Neural-network predictions (not simulated directly).

ML-r²SCAN+rVV10 run on non-crystalline Zr0.37Hf0.28La0.27Al0.08O1.825 (remark: a learned potential made the glass) finished: ρ = 6.64 g/cc
ML-r²SCAN+rVV10 run on non-crystalline Ge16Hf18Se6Ti60 (remark: a learned potential made the glass) finished: ρ = 7.01 g/cc
ML-r²SCAN+rVV10 run on amorphous As34Ge29Te16Se21 (remark: a learned potential made the glass) finished: ρ = 4.91 g/cc
ML-r²SCAN+rVV10 run on amorphous Al85Hf11Y4 oxide (remark: a learned potential made the glass) finished: ρ = 4.19 g/cc